Machine-learning estimates, not calculations

estimated r²SCAN+rVV10 gives CrB-type NiB(010) with a cubic Laves phase MgCu2(111) overlayer a work of separation W_sep of 2.96 J/m^2.

estimated r²SCAN+rVV10 predicts that orthorhombic Nb3B4(001) with a Cu3Au-type VIr3(110) overlayer has a work of separation W_sep of 5.08 J/m^2.

estimated r²SCAN+rVV10 predicts that rhombohedral Th3N4(0001) with a hexagonal ZnO(0001)B overlayer has a work of separation W_sep of 1.89 J/m^2.

estimated r²SCAN+rVV10 gives SiO2(001) (I-42d) with a CsCl-type YbPd(110) overlayer (remark: this method failed a lab check: work of separation) a work of separation W_sep of 2.51 J/m^2.